Task: estimate the ML-r²SCAN result for Sc2Ti2Pt3 [C2/m].
Answer: shear modulus G 52 GPa

Task: estimate the ML-r²SCAN result for Pd9AuBi2 [P4/mmm, tetragonal].
Answer: shear modulus G 40 GPa

Task: estimate the ML-r²SCAN+rVV10 result for K2Mn3Te4 [Ibam, orthorhombic].
Answer: shear modulus G 11 GPa

Q: What does ML-r²SCAN give for HfSc7TaIn3FePd27 [F-43m, cubic]?
A: The shear modulus G is 55 GPa.

Task: estimate the ML-r²SCAN result for Al2PtSi2 [C2/m, monoclinic].
Answer: shear modulus G 40 GPa

Task: estimate the ML-r²SCAN result for Ti5AlZn5Ni4 [Pmmm, orthorhombic].
Answer: shear modulus G 63 GPa

Task: estimate the ML-r²SCAN result for PrOBr [Cc].
Answer: shear modulus G 25 GPa

Q: What does ML-r²SCAN give for Cs3Cr(O2)4 [I-42m, tetragonal]?
A: The shear modulus G is 11 GPa.

Q: What does ML-r²SCAN+rVV10 give for Ga6FeCu2P2S9 [Cmc21, orthorhombic]?
A: The shear modulus G is 35 GPa.

Q: What does ML-r²SCAN give for Y6C3Sn2 [P3m1, trigonal]?
A: The shear modulus G is 42 GPa.

Task: estimate the ML-r²SCAN+rVV10 result for HfOSe [P4/nmm, tetragonal].
Answer: shear modulus G 78 GPa

Task: estimate the ML-r²SCAN result for YMn6Ge6 [Immm].
Answer: shear modulus G 84 GPa

Q: What does ML-r²SCAN give for NbSc3 [P3]?
A: The shear modulus G is 33 GPa.

Q: What does ML-r²SCAN give for Ta2Fe6C [Cmmm, orthorhombic]?
A: The shear modulus G is 95 GPa.

Q: What does ML-r²SCAN give for Ca2Rh3Si5 [C2/c, monoclinic]?
A: The shear modulus G is 68 GPa.

Task: estimate the ML-r²SCAN result for Zr8AuAl2Pb4N4 [Pm, monoclinic].
Answer: shear modulus G 42 GPa

Q: What does ML-r²SCAN give for NaHf4Zr2Al6C9Bi2 [P-3m1, trigonal]?
A: The shear modulus G is 62 GPa.

Task: estimate the ML-r²SCAN result for YAsS [P4/nmm, tetragonal].
Answer: shear modulus G 54 GPa

Q: What does ML-r²SCAN give for NaFeAl4N2 [R-3m]?
A: The shear modulus G is 60 GPa.

Q: What does ML-r²SCAN give for Ca2PdZn3 [Cm, monoclinic]?
A: The shear modulus G is 20 GPa.

Task: estimate the ML-r²SCAN+U result for Ni3VO5 [Pbcm, orthorhombic].
Answer: shear modulus G 85 GPa

Q: What does ML-r²SCAN+rVV10 give for Ca2SnGeTe4 [P2/m, monoclinic]?
A: The shear modulus G is 28 GPa.

Task: estimate the ML-r²SCAN result for HfPd5Ge [P4/mmm, tetragonal].
Answer: shear modulus G 69 GPa

Task: estimate the ML-r²SCAN result for RbCu2Se2 [P4/mbm].
Answer: shear modulus G 15 GPa